Approximate values from a learned model for materials that may not exist (not calculations):

Compound  Space group  Theory  Unscreened plasma energy of free electrons [eV]
V3Pt  P4/mnc  ML-r2SCAN  2.50
tetragonal CaPt₂Co₆  P4/mmm  ML-r2SCAN  4.78
tetragonal CrPtPd₂  P4/mmm  ML-r2SCAN  5.61
Sc4SiSe3  Cmmm  ML-r2SCAN  4.00